Estimates, from a fitted model

For each compound: ML-estimated formation energy [eV/at.]; ML-estimated Young's modulus [GPa]; ML-estimated highest optical phonon frequency [cm-1]
Sb0.48Ni1.52: -0.24, 160, 250
SbZr: -0.90, 140, 230
Ag3InS3: -0.36, 32, 320
Sm0.9Ho0.1CoS2.982: -1.44, 110, 360
Ag7S6Sb: -0.16, 30, 340
Cl11CsILu3: -2.23, 23, 330
Cl2La5NbO9: -3.57, 120, 710
MnSc: -0.16, 100, 230
AuCuPb3Pt: -0.15, 64, 170
Ga10H10Sr3: -0.29, 80, 1600
Pb6Re2ON6: -0.05, 64, 890
Y3Ga2Te2N3O21: -1.78, 80, 1300
N5Ta6: -1.13, 450, 640
TlBr3: -0.58, 15, 220
AsC: 0.36, 130, 950
SnMo4 (P63/mmc): 0.02, 260, 260
MgSn: -0.20, 43, 190
LuO3Ir: -2.31, 200, 650
Ba3N2: -0.67, 36, 440
F5H3KRb: -2.27, 25, 1700
AlRh3 (P63/mmc): -0.52, 240, 300
Cu2Fe: 0.08, 130, 270
BrO3Tl (P2_1/m, #11): -0.35, 34, 760
Ca2Ge2MgO7: -2.73, 65, 840